These calculated values have been blurred a little, so none is exact.

Note that the approximate DFT-HSE06 impurity segregation energy (interface minus bulk Si0.25Ge0.75) for substitutional Bi on Ge or Si sites at the Ge/Si0.25Ge0.75(001) interface (1.59×10¹⁴ per cm²) (remark: the alloy is an ordered stand-in) is 0.05 eV.
This section concerns substitutional Zn on Ge or Si sites at the Ge/Si0.25Ge0.75(001) interface (1.59×10¹⁴ per cm²) (remark: the alloy is an ordered stand-in), whose dopant segregation energy (interface minus Ge bulk) in approximate DFT-HSE06 is 0.03 eV.
The predicted dopant segregation energy (interface minus Ge bulk) for Na_i at the Ge/Si(001) heterointerface (1.69×10¹⁴ per cm²), using approximate DFT-HSE06, is about -0.1 eV.
Checked the approximate DFT-r2SCAN impurity segregation energy (interface minus bulk Si0.75Ge0.25) for B in place of Ge or Si at the interface of Si0.75Ge0.25 on Si(001) (1.69×10¹⁴ per cm²) (remark: the alloy is an ordered stand-in) and got 0.0 eV.
For Mg in place of Ge or Si at the interface of Si0.5Ge0.5 on Si(001) (0.84×10¹⁴ per cm²) (remark: the alloy is an ordered stand-in), the dopant segregation energy (interface minus Si bulk) at the approximate DFT-r2SCAN level of theory is -0.44 eV.
Turning to Al substituting for Ga or In at the In0.25Ga0.75N/GaN(0001) interface (0.71×10¹⁴ per cm²), the approximate DFT-r2SCAN impurity segregation energy (interface minus bulk In0.25Ga0.75N) amounts to about 0.1 eV.
We consider Se_N at the Al0.25Ga0.75N/GaN(0001) interface (2.85×10¹⁴ per cm²), for which the approximate DFT-HSE06 impurity segregation energy (interface minus bulk Al0.25Ga0.75N) is -0.12 eV.
As for Bi_As at the In0.25Ga0.75As/GaAs(001) interface (0.78×10¹⁴ per cm²), the impurity segregation energy (interface minus bulk GaAs) with approximate DFT-r2SCAN comes out at 0.0 eV.
Question: For F as an interstitial at the interface of Ge on Si(110) (0.8×10¹⁴ per cm²), what is the dopant segregation energy (interface minus Ge bulk) in approximate DFT-r2SCAN? Answer: about 0.13 eV.
Here the impurity segregation energy (interface minus bulk Si0.5Ge0.5) for the Si0.5Ge0.5/Si(111) heterojunction with Te on an interfacial Ge or Si site (0.65×10¹⁴ per cm²) (remark: the alloy is an ordered stand-in) is given by approximate DFT-r2SCAN as about 0.0 eV.
Checked the approximate DFT-r2SCAN dopant segregation energy (interface minus Ge bulk) for F (interstitial) at the boundary between the Si0.5Ge0.5 layer and the underlying Ge(001) (0.78×10¹⁴ per cm²) (remark: the alloy is an ordered stand-in) and got about -0.19 eV.
